Output of a DFT surrogate for materials that may not exist (not calculations):

* La5Si3 on diamond(001): ML-r2SCAN areal energy density of the interface 3.4 J m⁻²
* PdIn–Ga2AsP(001) interface: ML-r2SCAN areal energy density of the interface 0.9 J m⁻²
* Nb3Pt on ZnO(0001): ML-r2SCAN areal energy density of the interface -1.2 J m⁻²
* YPb3 on InP(001): ML-r2SCAN areal energy density of the interface -0.1 J m⁻²
* Zr3Cu4Si2–GaN(000-1) interface: ML-r2SCAN areal energy density of the interface -0.4 J m⁻²
* Ho–ZnTe(001) interface: ML-r2SCAN areal energy density of the interface -2.0 J m⁻²
* ZrGe–diamond(110) interface: ML-r2SCAN areal energy density of the interface 3.6 J m⁻²
* Ta3Au on GaN(0001): ML-r2SCAN areal energy density of the interface 0.7 J m⁻²
* TaPt3–GaP(110) interface: ML-r2SCAN areal energy density of the interface 1.0 J m⁻²
* Sc2Pt–Si(111) interface, with segregated Er: ML-r2SCAN areal energy density of the interface -0.3 J m⁻²
* Nb3Ir–InGaAs2(001) interface: ML-r2SCAN areal energy density of the interface 0.8 J m⁻²
* LaTe–CdS(0001) interface: ML-r2SCAN areal energy density of the interface -1.1 J m⁻²
* VSi2–GaP(100) interface: ML-r2SCAN areal energy density of the interface 1.6 J m⁻²
* CoSn2–InGaAs2(110) interface: ML-r2SCAN areal energy density of the interface 0.6 J m⁻²
* MgGa2–β-Ga2O3(001) interface: ML-r2SCAN areal energy density of the interface -0.3 J m⁻²
* TiCu on Si(001), with segregated N: ML-r2SCAN areal energy density of the interface -0.6 J m⁻²